Estimated by a model fitted to DFT

estimated HSE06 predicts that arsenic on the oxygen site paired with tin in place of one silicon atom in α-quartz SiO2 (remark: shallow levels aren't counted) has a -1/-2 charge-state transition energy above the VBM of 7.68 eV.
surrogate HSE06 gives W atom at an interstitial site in the +3 charge state in MoS2 (bulk 2H) a migration barrier of 1.58 eV.
ML-predicted HSE06 gives Na occupying one Ga site as a nearest neighbour of Sc on the Ga sublattice in β-Ga2O3 in C2/m a pair binding energy for a Fermi level at the host's own trapped hole's level of 0.15 eV.
ML-estimated HSE06 predicts that a Zr_Ge substitution beside P in place of one Ge atom in zinc-blende SiGe (an ordered alloy) has a binding energy (positive if they attract) (Fermi level at the conduction band's bottom) of 0.13 eV.